Estimated by a model fitted to DFT

formula  system  theory  result
polar orthorhombic HfO2  nearest-neighbor pair of indium replacing a hafnium atom and carbon in place of one oxygen atom  estimated HSE06  binding energy of the complex formed via C_O(+6) + In_Hf(-1) → C_O–In_Hf(+5) 1.55 eV
wurtzite GaN  S on N's site next to a vacancy of N  ML-estimated HSE06  Fermi-level-dependent binding energy at the conduction band's bottom 1.03 eV